Properties predicted by machine learning for materials that may not exist (not first-principles results).

When ScCr12Cu3 (P4/mmm) is calculated with ML-DFT-r2SCAN, the ħω_p,min is 1.24 eV.